| compound | space group | system | theory | remark | result |
|---|---|---|---|---|---|
| MgAl2Se4 | R-3m | - | ML-r2SCAN+rVV10 | - | directionally averaged lattice thermal conductivity κl at 300 K for a monoisotopic composition (Peierls–Boltzmann equation, r2SCAN) 11.2 W m-1 K-1 |
| K2Rb2Ba3Bi4 | P-3m1 | - | ML-r2SCAN+rVV10 | - | predicted energy band gap 0.04 eV |
| Au in Cu at 900 K | - | - | ML-DFT-r2SCAN | - | grain-boundary segregation free energy ΔG_seg -0.32 eV |
| P63mc AlN(10-10) on Pa-3 MgSe2(100) | - | - | ML-r2SCAN+rVV10 with HSE06 band edges | - | VBO (AlN − MgSe2) -1.72 eV |
| Na2HgGeS4 | I-42m | neutral S vacancy (V_S), S-rich chemical potentials | ML-DFT-r2SCAN | - | E_form 1.56 eV |
| Y4PSe3 | I4/mmm | - | ML-r2SCAN+D4 | - | compression modulus 85 GPa |
| As7S8 | P-1 | - | ML-DFT-HSE06 | - | predicted energy band gap 2.44 eV |
| Ag (metallic silver) | - | Sc at infinite dilution | ML-DFT-r2SCAN | - | enthalpy of solution from the pure element -0.50 eV |
| glassy (SiO2)0.692(ZrO2)0.209(Al2O3)0.055(B2O3)0.044 | - | - | ML-r2SCAN+rVV10 | a learned potential made the glass | formation energy per atom -3.06 eV/atom |
| Ca2TeMo2SO12 | P2_12_12 | F replacing O (F_O) | ML-r2SCAN+rVV10 with HSE06 band edges | further charges may be stable | trap level Et − Ev (0/+) 3.16 eV |
| BiAsO4 | P21/c | W on Bi's site | ML-r2SCAN with HSE06 band edges | further charges may be stable | trap level Et − Ev (0/+) 3.14 eV |
| MgCd3Br8 | R-3m | - | ML-DFT-HSE06 | - | predicted energy band gap 4.06 eV |
| rhombohedral molybdenum disulfide (0001)/monoclinic bismuth vanadate (010) heterostructure | - | - | ML-r2SCAN+rVV10 with HSE06 band edges | - | VBO (MoS2 − BiVO4) 2.00 eV |
| CaNiSnO(PO4)2 | Pnma | - | ML-r2SCAN+U | - | me* 0.56 m₀ |
| Rb8Sb2Se | P3m1 | - | ML-DFT-r2SCAN | - | predicted energy band gap 0.63 eV |
| P21/m ZrSe3(001) on Fm-3m Au(111) | - | - | ML-r2SCAN+rVV10 | this method failed a lab check | work of separation (WoS) 0.76 J/m² |
| glassy (MgO)0.824(Ta2O5)0.176 | - | - | ML-r2SCAN with HSE06's shift | a learned potential made the glass; this method failed a lab check | predicted Eg (Tauc) 5.05 eV |
| Fe2NiSn (110) | Fm-3m | - | ML-DFT-r2SCAN | - | electron work function 4.55 eV |
| nickel monoaluminide (110)/Ti-terminated pentatitanium trisilicide (0001) (Mn5Si3 type) interface | - | - | ML-r2SCAN+rVV10 | this method failed a lab check | interfacial cleavage energy 2.99 J/m² |
| Ag2MgSiSe4 (101) | I-42m | - | ML-r2SCAN+rVV10 | - | surface formation energy 0.49 J/m² |
| Li4Al3HSi3O12 (111) | P-43n | - | ML-DFT-r2SCAN | - | surface formation energy 1.26 J/m² |
| NbSn on amorphous SiO2 | - | - | ML-DFT-r2SCAN | a learned potential made the glass | unrelaxed W_sep 0.12 J/m² |
| CrZn2S4 | I-4 | - | ML-DFT-HSE06 | - | electronic contribution to the dielectric constant 6.46 |
| SrPTe3 | P21/c | (10-1) surface | ML-DFT-r2SCAN | - | E_vac − E_VBM 5.17 eV |
| InTcBMoPt7 | Cmcm | - | ML-DFT-r2SCAN | - | shear modulus 76 GPa |
| HfMgPdO4 | R-3 | - | ML-DFT-HSE06 | - | electronic contribution to the dielectric constant 4.33 |
| SrMg10Te7P5 | P2_1/c | Ge replacing P (Ge_P), in the growth regime where the defect forms most readily | ML-r2SCAN+rVV10 with HSE06 band edges | further charges may be stable | energy of defect formation with the Fermi level at the gap centre 0.92 eV |
| 1L zirconium triselenide supported on thallium(0001) | - | - | ML-r2SCAN+rVV10 | - | unrelaxed work of adhesion 0.90 J/m² |
| Ba2PrHf2GaTe8 | P2_1 | - | ML-DFT-r2SCAN | - | optical dielectric constant calculated with r2SCAN 9.7 |
| C6H2Cl3SO2 | P-1 | - | ML-r2SCAN+rVV10 | - | me* 4.6 m₀ |
| Rb2Tl2PtO6 | C2/m | - | ML-DFT-r2SCAN | - | effective mass (holes) 2.79 m₀ |
| amorphous Si33Sb5Se62 | - | - | ML-r2SCAN+D3 | a learned potential made the glass | predicted energy gap excluding band tails 2.22 eV |